Q: What does ML-PBEsol give for Mg8GaN (P-3m1, #164)?
A: The resistivity ρ at 300 K is 11.6 uOhm cm.

Task: estimate the ML-r2SCAN result for Al7TaN8 (Fm-3m, #225).
Answer: resistivity ρ at 300 K 38.5 uOhm cm

Task: estimate the ML-r2SCAN result for Sc4PtAl (F-43m).
Answer: resistivity ρ at 300 K 239 uOhm cm

Task: estimate the ML-r2SCAN result for Ca3Mn3In5N (R-3c, #167).
Answer: resistivity ρ at 300 K 69 uOhm cm

Task: estimate the ML-r2SCAN result for Y7Ti8GaN16 (Pmm2, #25).
Answer: resistivity ρ at 300 K 51 uOhm cm

Task: estimate the ML-r2SCAN result for FePt2Te3 (P2_1/m, #11).
Answer: resistivity ρ at 300 K 76 uOhm cm

Q: What does ML-r2SCAN give for BaYB12 (P4/mmm)?
A: The resistivity ρ at 300 K is 11.7 uOhm cm.

Q: What does ML-r2SCAN give for SmYIn2Au2 (Im-3, #204)?
A: The resistivity ρ at 300 K is 47 uOhm cm.

Task: estimate the ML-r2SCAN result for TaAg4 (I4/m, #87).
Answer: resistivity ρ at 300 K 16.1 uOhm cm

Q: What does ML-PBEsol give for Zr2TiPt6 (P6/mmm, #191)?
A: The resistivity ρ at 300 K is 22.6 uOhm cm.

Q: What does ML-r2SCAN give for TiAl8Si2Ge2Pd2Rh (P4/mmm)?
A: The resistivity ρ at 300 K is 23.1 uOhm cm.

Q: What does ML-r2SCAN give for Ba3Sc5Sn4Sb3Pd10 (I-4m2, #119)?
A: The resistivity ρ at 300 K is 55 uOhm cm.

Q: What does ML-PBEsol give for Nb2SiIr3Pd2 (P-3m1)?
A: The resistivity ρ at 300 K is 38.3 uOhm cm.

Q: What does ML-r2SCAN give for Ca3Ag2Mg7 (R-3m)?
A: The resistivity ρ at 300 K is 12.5 uOhm cm.

Task: estimate the ML-PBEsol result for MnPu3Se6 (P6_322, #182).
Answer: resistivity ρ at 300 K 149 uOhm cm

Task: estimate the ML-r2SCAN result for Ce4MgSi6Ag3Rh2 (Ibam).
Answer: resistivity ρ at 300 K 91 uOhm cm